Machine-learning estimates, not calculations

BAs (F-43m), +1 state of vacancy-mediated Li_B (V_B partner), zinc-blende / ML-predicted HSE06 / diffusion barrier: 3.32 eV
rock-salt MgO, C interstitial carrying total charge +2 / ML-estimated HSE06 / energy barrier for diffusion (excluding formation): 2.28 eV
ZnSe, Au in interstitial configuration carrying total charge +1, zinc-blende / ML-estimated HSE06 / energy barrier for diffusion (excluding formation): 0.49 eV
fcc Pt, Pt-site S with an adjacent Pt vacancy / ML-estimated r2SCAN / migration enthalpy: 0.68 eV